Estimates for ideal, clean interfaces

compound; functional; interface separation energy [J/m^2]
P4/mbm RbAlF4(100) on Pmn21 Cu2MgSiS4(010); surrogate r²SCAN+rVV10; 0.3